ML estimates for materials that may not exist:

Si incorporated on the Al sublattice in CuAlO2 (copper aluminum oxide) (No. 194) was studied in ML-r2SCAN with HSE06 band edges (remark: further charges may be stable), where its transition level above valence band (+1/0) equals 3.36 eV.
Within ML-r2SCAN+rVV10 with HSE06 band edges, tetragonal GeO2 (101) grown on trigonal MgO2H2 (0001) is found to have a valence offset (film less substrate) of -2.66 eV.
Within ML-DFT (r2SCAN), a Tc3Ni gate electrode on a-Al2O3 (remark: a learned potential made the glass) is found to have a unrelaxed work of separation of 1.89 J/m².
Au incorporated on the Al sublattice in AlV3O9 (No. 15) was studied in ML-r2SCAN with HSE06 band edges (remark: further charges may be stable), where its transition level above valence band (0/-1) equals 2.62 eV.